crystal & theory & mass density (ρ) [g/cm³] \\
\hline
a-Mg0.41Si0.36Y0.23O1.02N0.3 & an ML model of a learned potential & 3.5 \\
a-TiO2-SiO2-Al2O3 (molar ratio 48:37.7:14.3) & an ML model of a learned potential & 3.1 \\
a-SiO2-La2O3-MgO (molar ratio 46.1:21.2:32.7) & an ML model of a learned potential & 4.3 \\
amorphous Si82Sc13Ti5 oxynitride with 38% N & an ML model of a learned potential & 2.8 \\
a-SiO2-MgO-TiO2 (molar ratio 89:7:4) & an ML model of a learned potential & 2.2 \\
a-SiO2-Y2O3-Ta2O5 (molar ratio 61.1:30.6:8.3) & an ML model of a learned potential & 4.4 \\
a-Te82As9Sb9 & an ML model of a learned potential & 5.9 \\
a-SiO2-Ta2O5-TiO2 (molar ratio 86.3:9.3:4.4) & an ML model of a learned potential & 3.0 \\
a-SiO2-Al2O3-La2O3-TiO2 (molar ratio 80.7:9.7:4:5.7) & an ML model of a learned potential & 2.6 \\
a-S88Si6Te6 & an ML model of a learned potential & 2.2 \\
amorphous Si77Ti23 oxide & an ML model of a learned potential & 2.4 \\
a-Si0.55Y0.36Sc0.09O1.65N0.09 & an ML model of a learned potential & 3.6 \\
a-Si0.7Al0.24Sc0.06O1.02N0.55 & an ML model of a learned potential & 2.7 \\
amorphous Al60As40 oxide & an ML model of a learned potential & 3.3 \\
amorphous Si60Al24Y16 oxynitride with 31% N & an ML model of a learned potential & 3.2 \\
a-SiO2-TiO2-MgO (molar ratio 65:28:7) & an ML model of a learned potential & 2.6 \\
a-SiO2-Ta2O5-Y2O3 (molar ratio 90.1:6.6:3.3) & an ML model of a learned potential & 2.9 \\
a-Si0.61Nb0.24Y0.15O1.56N0.32 & an ML model of a learned potential & 3.5 \\
amorphous Ga59Al41 oxynitride with 22% N & an ML model of a learned potential & 3.8 \\
a-SiO2-MgO-SrO (molar ratio 72:21:7) & an ML model of a learned potential & 2.5 \\
amorphous Ge20Ga11Si10Se59 & an ML model of a learned potential & 4.2 \\
amorphous Al59Sc24Si17 oxide & an ML model of a learned potential & 3.0 \\
a-SiO2-La2O3-SrO (molar ratio 49.4:20.5:30.1) & an ML model of a learned potential & 4.5 \\
amorphous As57Mg43 oxynitride with 40% N & an ML model of a learned potential & 3.8 \\